Properties predicted by machine learning for known or invented materials (not calculations).

Task: estimate the ML-r2SCAN+rVV10 with HSE06 band edges result for the SiO2(10-10) [P3_221]/RbI(110) [Fm-3m] heterointerface, coincidence cell 2.
Answer: VBM of SiO2 relative to RbI -2.62 eV

Q: What does ML-r2SCAN give for CaNaVO4 [P3m1]?
A: The m_h is 4.2 m_e.

Q: What does ML-r2SCAN give for the (010) monoclinic Nd2ZrAsO6 surface [P2_1/c]?
A: The surface energy γ is 0.77 J/m^2.

Q: What does ML-r2SCAN give for monoclinic Cu2GaFeO2(AsO4)2 [P2_1]?
A: The formation energy from the elements is -1.38 eV atom⁻¹.

Q: What does ML-r2SCAN give for the RuB2/SiGe(100) interface?
A: The γ_int is 1.27 J/m^2.

Q: What does ML-r2SCAN give for 97MgO-3SiO2 glass (mol%) (remark: a learned potential made the glass)?
A: The total dielectric constant (electronic + ionic) is 9.8.

Task: estimate the ML-HSE06 with spin–orbit coupling result for GaAs0.125Sb0.875/Si0.84375Ge0.15625 grown on GaAs(110) (remark: this method failed a lab check).
Answer: VBM of GaAs0.125Sb0.875 relative to Si0.84375Ge0.15625 1.00 eV

Task: estimate the ML-r2SCAN result for amorphous Ca38La43Ti19 (remark: a learned potential made the glass; the modulus is about 15% above a fully relaxed glass's).
Answer: Young modulus 23.7 GPa

Q: What does ML-r2SCAN give for monoclinic BaLi12Cr3O16 [Pm]?
A: The average linear thermal expansion coefficient at 300 K is 20.4 ppm/K.

Q: What does ML-DD-RSH-CAM give for potassium substituting for barium in trigonal BaSb2O6 [P-31m] (remark: further charges may be stable)?
A: The charge-state transition level (0/+) referenced to the VBM is 1.71 eV.

Q: What does ML-r2SCAN+rVV10 with HSE06 band edges give for Li on Cd's site in Ag2CdSiSe3S [Cm] (in the growth that favours it most) (remark: further charges may be stable)?
A: The formation energy with the Fermi level at midgap is -0.07 eV.

Q: What does ML-r2SCAN+rVV10 give for CdF2(110) with a Sn(100) overlayer (remark: this method failed a lab check)?
A: The work of separation is 0.71 J/m^2.